{"compound": "orthorhombic BaInGa₂Mg", "space_group": "Imm2", "method": "ML-DFT-r2SCAN", "ratio of absorption cross-section to particle volume for a small sphere suspended in water at wavelengths of 700 to 1350 nm [μm²/μm³]": 5.36}
{"compound": "NdBi5", "space_group": "Cmmm", "method": "ML-r2SCAN+rVV10", "ratio of absorption cross-section to particle volume for a small sphere suspended in water at wavelengths of 700 to 1350 nm [μm²/μm³]": 2.87}
{"compound": "tetragonal Na₂YGaPAu", "space_group": "I-4", "method": "ML-r2SCAN+rVV10", "ratio of absorption cross-section to particle volume for a small sphere suspended in water at wavelengths of 700 to 1350 nm [μm²/μm³]": 7.87}
{"compound": "orthorhombic MgSe₃", "space_group": "Cmcm", "method": "ML-r2SCAN+rVV10", "ratio of absorption cross-section to particle volume for a small sphere suspended in water at wavelengths of 700 to 1350 nm [μm²/μm³]": 2.53}
{"compound": "MgIrAgIn", "space_group": "F-43m", "method": "ML-DFT-r2SCAN", "ratio of absorption cross-section to particle volume for a small sphere suspended in water at wavelengths of 700 to 1350 nm [μm²/μm³]": 4.84}
{"compound": "monoclinic Sr₃Ca₂Ir", "space_group": "C2/c", "method": "ML-DFT-r2SCAN", "ratio of absorption cross-section to particle volume for a small sphere suspended in water at wavelengths of 700 to 1350 nm [μm²/μm³]": 9.3}
{"compound": "hexagonal LaMg₃", "space_group": "P6₃/mmc", "method": "ML-DFT-r2SCAN", "ratio of absorption cross-section to particle volume for a small sphere suspended in water at wavelengths of 700 to 1350 nm [μm²/μm³]": 4.89}
{"compound": "hexagonal HgTePt₃S₃", "space_group": "P6₃/mmc", "method": "ML-r2SCAN+rVV10", "ratio of absorption cross-section to particle volume for a small sphere suspended in water at wavelengths of 700 to 1350 nm [μm²/μm³]": 5.23}